The numbers that follow are not calculations or measurements: all are machine-learned estimates of what the specified method would give. Some random noise has been added.

According to ML-r2SCAN+rVV10, the relaxed work of adhesion for Rh(001) on orthorhombic perovskite-type CaTiO3(100) with H at a coverage of 0.75 ML trapped beneath the film (remark: this method failed a lab check: a work of adhesion's change between two substrates) equals about 0.7 J/m².
If you need the film-substrate work of separation (including relaxation, with the impurity remaining on the surface where it is more stable) for Al(111) on B-ended TaB2(0001) (aluminium diboride structure) with 5.2e14 atoms/cm² of C where the two meet (remark: this method has passed no lab check, and failed one on pairs that react), ML-r2SCAN+rVV10 gives 2.26 J/m².
ML-r2SCAN | Cu(111) on anti-CdI2-type Ta2C(01-12) with 1.0e15 Zr atoms per square centimetre where the two meet (remark: not checked against measurements) | relaxed work of separation (cost per unit area of detaching the film, with the impurity on the more favourable face) | 3.2 J/m2
The ML-r2SCAN data give the work of separation for a film of Al(111) on B-ended AlB2(0001) (aluminium diboride structure) with H at 10.7 atoms per nm² at the interface (remark: not checked against measurements) as about 0.8 J/m2.
The ML-r2SCAN relaxed work of adhesion for Pt(001) bonded to Fe2P-type Pd2Si(11-21) with 4.7 atoms of Zr per square nanometre in between (remark: not checked against measurements) is 2.8 J/m².
As for the interface between Sn(100) and B-ended ZrB2(0001) (aluminium diboride structure) containing Cl impurities at 3.5e14 cm⁻² (remark: this method has passed no lab check, and failed one on pairs that react), the relaxed work of adhesion with ML-r2SCAN+rVV10 comes out at 1.58 J/m2.
With exchange and correlation described by ML-r2SCAN+rVV10, the relaxed separation energy per unit area for the Ni(111)-on-rutile-type IrO2(110) interface carrying Ti at an areal density of 8.8 nm^-2 (remark: this method has passed no lab check, and failed one on pairs that react) is about 3.1 J/m2.
This section concerns Ag(001) on W2C(111) (ζ-Fe2N structure) with C at 3.1 atoms per nm² trapped beneath the film (remark: this method has passed no lab check, and failed one on pairs that react), whose work of separation (relaxed separated slabs minus the joined interface, per unit area, with the impurity on its preferred side) in ML-r2SCAN+rVV10 is about 2.2 J/m2.
We report the ML-r2SCAN relaxed adhesion energy (work per area to split the interface, minimized over which surface keeps the impurity) for the Ni(111)-on-tetragonal zirconia-type ZrO2(101) interface carrying 4.4e14 atoms/cm² of B (remark: not checked against measurements) as 1.9 J/m².
For the impurity-modified work of separation of a film of Bi(0001) on V-ended aluminium diboride-type VB2(0001) with Cr at 0.43 monolayer coverage at the interface (remark: this method has passed no lab check, and failed one on pairs that react), ML-r2SCAN+rVV10 yields about 2.11 J/m².
The entry for the interface between Ag(111) and W2C(101) (ζ-Fe2N structure) containing an amount of H equivalent to 0.58 ML (remark: this method has passed no lab check, and failed one on pairs that react) records the ML-r2SCAN+rVV10 relaxed film-substrate work of separation as about 1.8 J/m².
The ML-r2SCAN value of the work of separation after relaxation for Ru(0001) deposited over Zr at 3.5 atoms per nm² on Ga-ended Ti2GaC(0001) (211 MAX structure) (remark: not checked against measurements) is about 3.1 J/m².
Here the relaxed separation work for a layer of Cd(0001) on a substrate of polar orthorhombic hafnia-type HfO2(110) with F at 4.1 atoms per nm² sandwiched between them (remark: this method failed a lab check: a work of adhesion's change between two substrates) is given by ML-r2SCAN+rVV10 as 1.5 J/m2.
At the ML-r2SCAN level, the relaxed work of adhesion for the Ru(0001)-on-B-ended aluminium diboride-type NbB2(0001) interface carrying a sheet density of 8.6e14 Cl atoms per cm² (remark: not checked against measurements) is 0.2 J/m2.
Evaluating the relaxed separation work for rock salt-type NbC(001) coated with Ru(0001), with O at a dose of 9.3e14 cm^-2 at the boundary (remark: this method has passed no lab check, and failed one on pairs that react) with ML-r2SCAN+rVV10 gives 1.79 J/m2.
